{"compound": "NaLaBeF6", "space_group": "P21/m", "method": "ML-r2SCAN", "formation energy [eV per atom]": -3.8}
{"compound": "Ca3La2GeS4", "space_group": "Cm", "method": "ML-r2SCAN", "formation energy [eV per atom]": -2.1}
{"compound": "Rb3PaTe4", "space_group": "Cmmm", "method": "ML-r2SCAN+rVV10", "formation energy [eV per atom]": -1.2}
{"compound": "Ti2MoN4", "space_group": "P2/m", "method": "ML-r2SCAN", "formation energy [eV per atom]": -1.3}
{"compound": "ScTaFe3Ni", "space_group": "P63mc", "method": "ML-r2SCAN", "formation energy [eV per atom]": -0.1}
{"compound": "CuHf2Sb3", "space_group": "P-3m1", "method": "ML-r2SCAN", "formation energy [eV per atom]": -0.4}
{"compound": "Fe12AgSnRh14", "space_group": "P2", "method": "ML-r2SCAN", "formation energy [eV per atom]": -0.2}
{"compound": "RuRhAl4", "space_group": "P4/mmm", "method": "ML-r2SCAN", "formation energy [eV per atom]": -0.8}
{"compound": "Cs2GaNb3O10", "space_group": "I-4m2", "method": "ML-PBEsol", "formation energy [eV per atom]": -2.5}
{"compound": "BaCu2Al5", "space_group": "Immm", "method": "ML-r2SCAN", "formation energy [eV per atom]": -0.3}
{"compound": "Be27SeS26", "space_group": "F-43m", "method": "ML-HSEsol", "formation energy [eV per atom]": -1.2}
{"compound": "Ti2Pd2RuAu4", "space_group": "R-3m", "method": "ML-r2SCAN", "formation energy [eV per atom]": -0.4}